KBaIrH6 (P3m1) | ML-r²SCAN | estimated band gap: 3.4 eV
(0001) rhombohedral FeNbC<sub>2</sub> surface (R-3m) | ML-PBEsol | work function φ: 4.2 eV
(0 0 1) orthorhombic RbTaSb<sub>2</sub>O<sub>6</sub> surface (Pmm2) | ML-r²SCAN | surface energy: 0.3 J/m^2
amorphous 90.1SiO<sub>2</sub>–9.9Ta<sub>2</sub>O<sub>5</sub> (mol%) | an ML model of a learned potential | ρ: 3.1 g cm⁻³
Ca6AlSi4Ir2Pt9 (R3m) | ML-r²SCAN | ΔH<sub>f</sub>: -1.0 eV per atom
triclinic TlCuHfTe<sub>3</sub> (P1) | ML-HSE06, on the structure from r2SCANh | high-frequency dielectric constant (HSE06): 12
Fm-3m HfO2(111) on P21 Pt2O5(10-1) | ML-r2SCAN+rVV10 with HSE06 band edges | VBM of the film relative to the substrate: -0.7 eV
Sn<sub>0.125</sub>Ge<sub>0.875</sub>/Ge<sub>0.6875</sub>Si<sub>0.3125</sub> heterojunction, strained to AlP<sub>0.875</sub>Sb<sub>0.125</sub> (110) | ML-HSE06 with spin–orbit coupling (remark: this method failed a lab check) | VBM of the first layer relative to the second layer: 0.6 eV
orthorhombic BaHoAgTe<sub>3</sub> (Cmcm) | ML-r2SCAN+rVV10 | Tr(κ<sub>L</sub>)/3 of the isotopically pure material at 300 K (BTE, r2SCAN functional): 1.4 W/m-K
triclinic Y<sub>4</sub>Hf<sub>3</sub>O<sub>12</sub> (P-1), Mg<sub>Y</sub> | ML-r2SCAN with HSE06 band edges (remark: further charges may be stable) | acceptor ionization energy (-1/0): 1.3 eV
monoclinic AgGa<sub>2</sub>O<sub>2</sub>(PO<sub>4</sub>) (C2/c) | ML-r²SCAN | optical dielectric constant calculated with r2SCAN: 3.1
rhombohedral Ba<sub>3</sub>La<sub>6</sub>WO<sub>15</sub> (R-3) | ML-r²SCAN | effective mass of a hole (m*<sub>h</sub>): 6 m_0
amorphous Ge<sub>42</sub>Se<sub>45</sub>S<sub>13</sub> | ML-r²SCAN (remark: a learned potential made the glass) | ε(0): 14
orthorhombic Ti<sub>4</sub>Ga<sub>2</sub>C (F222) | ML-r²SCAN | ρ(300 K): 84 uOhm cm
LuAl3O6 (P63/m) | ML-r2SCAN+U and HSE06 | clamped-ion dielectric permittivity ε(∞): 3.1
ZnO/In0.0625Ga0.9375N on ZnO(10−10) | ML-HSE06 with spin–orbit coupling (remark: this method failed a lab check) | CBM of the second layer relative to the first layer: 0.1 eV